Surrogate-model predictions

ML-predicted r²SCAN+rVV10 predicts that Fm-3m Fe3Al (100) on top of Fm-3m Au (100) has a work of separation of 3.88 J/m².
ML-predicted r²SCAN+rVV10 gives Immm V3B4 (001) on top of Pm-3m LaZn (110) a work of separation of 3.21 J/m².
ML-predicted r²SCAN+rVV10 predicts that Fm-3m Pd(111) on Im-3m Mo(111) has a work of separation of 4.58 J/m².
ML-predicted r²SCAN+rVV10 gives Fm-3m ThP (100) on top of I4/mmm Mn2Au (110) a work of separation of 1.9 J/m².
ML-predicted r²SCAN+rVV10 gives P42/mnm Ti2N (111) on top of P-6m2 MoP (0001) a work of separation of 5.01 J/m².
ML-predicted r²SCAN+rVV10 predicts that Pm-3m CoGa (111) on top of R-3c Ga2O3 (10-11) (remark: this method failed a lab check: work of separation) has a work of separation of 1.96 J/m².
ML-predicted r²SCAN+rVV10 predicts that F-43m BeS (100) on top of R-3c ScBO3 (10-14) has a work of separation of 1.09 J/m².
ML-predicted r²SCAN+rVV10 predicts that Im-3m Cs(111) on Im-3m W(111) has a work of separation of 1.02 J/m².
ML-predicted r²SCAN+rVV10 predicts that Fm-3m Au (110) on top of P63/mmc Tc (0001) has a work of separation of 3.23 J/m².
ML-predicted r²SCAN+rVV10 predicts that F-43m ZnTe(110) on Ama2 Sr2GeSe4(010) has a work of separation of 0.65 J/m².
ML-predicted r²SCAN+rVV10 gives Pna21 ZnSiN2 (010) on top of P-31m BaSb2O6 (10-11) a work of separation of 1.93 J/m².
ML-predicted r²SCAN+rVV10 predicts that Imm2 Cu2SnTe3 (010) on top of Pm-3m TmMg (110) has a work of separation of 1.93 J/m².
ML-predicted r²SCAN+rVV10 predicts that P6/mmm YSi2 (11-20) on top of P-3m1 La2O2S (0001) (remark: this method failed a lab check: work of separation) has a work of separation of 1.35 J/m².
ML-predicted r²SCAN+rVV10 predicts that Fm-3m Mg2Ge (110) on top of I41/amd HfSiO4 (101) has a work of separation of 1.56 J/m².
ML-predicted r²SCAN+rVV10 gives Pnma Ni2Ge (100) on top of Pnma PtGe (011) a work of separation of 2.13 J/m².
ML-predicted r²SCAN+rVV10 predicts that C2/c Cu6Sn5 (100) on top of P-6m2 MoC (10-11) has a work of separation of 2.68 J/m².
ML-predicted r²SCAN+rVV10 gives Fm-3m Co(111) on R-3m SnSb2Te4(0001) (remark: this method failed a lab check: work of separation) a work of separation of 1.33 J/m².
ML-predicted r²SCAN+rVV10 predicts that the TiB (101)/Be (0001) interface (remark: this method has passed no lab check, and failed one on pairs that react) has a work of separation of 3.23 J/m².
ML-predicted r²SCAN+rVV10 predicts that Fm-3m Th (110) on top of P212121 GeF2 (101) (remark: this method failed a lab check: work of separation) has a work of separation of 3.17 J/m².
ML-predicted r²SCAN+rVV10 predicts that the Sc-terminated ScB2 (11−21)/CuPd (110) interface (remark: this method has passed no lab check, and failed one on pairs that react) has a work of separation of 2.93 J/m².
ML-predicted r²SCAN+rVV10 predicts that I4/mmm TiAl3(101) on P4/mmm MnAl(001) has a work of separation of 3.72 J/m².
ML-predicted r²SCAN+rVV10 predicts that Pm-3m LaPb3 (111) on top of P-3m1 Zr5Te6 (10-10) has a work of separation of 0.98 J/m².
ML-predicted r²SCAN+rVV10 gives the Zr-terminated SrZrO3 (010)/Ni (111) interface (remark: this method failed a lab check: a work of adhesion's change between two substrates) a work of separation of 1.56 J/m².
ML-predicted r²SCAN+rVV10 predicts that Pnnm CrB4(101) on Pm-3m ZrRu(110) has a work of separation of 4.03 J/m².
ML-predicted r²SCAN+rVV10 gives Cmcm YGe3 (010) on top of P-62m Pt2Ge (10-10) a work of separation of 3.34 J/m².
ML-predicted r²SCAN+rVV10 gives P42/nmc HfO2(101) on 4H SiC(0001)A a work of separation of 2.36 J/m².
ML-predicted r²SCAN+rVV10 predicts that Pmmn Cu3Al (100) on top of P-3m1 Ba5Ta4O15 (0001) (remark: this method failed a lab check: work of separation) has a work of separation of 0.46 J/m².
ML-predicted r²SCAN+rVV10 predicts that Im-3m Li (100) on top of Pnma SrCaSn (100) (remark: this method failed a lab check: work of separation) has a work of separation of 0.91 J/m².
ML-predicted r²SCAN+rVV10 predicts that F-43m ZnSe (100) on top of R3m MoS2 (0001) has a work of separation of 0.31 J/m².
ML-predicted r²SCAN+rVV10 gives R-3m CsICl2 (10-11) on top of I-42d CuInSe2 (101) a work of separation of 0.65 J/m².
ML-predicted r²SCAN+rVV10 predicts that Cmcm CaTi2O4 (010) on top of Fm-3m Al (110) has a work of separation of 1.81 J/m².
ML-predicted r²SCAN+rVV10 predicts that P4/mmm MnPd (110) on top of Pnma Sr3SiO (001) (remark: this method failed a lab check: work of separation) has a work of separation of 1.35 J/m².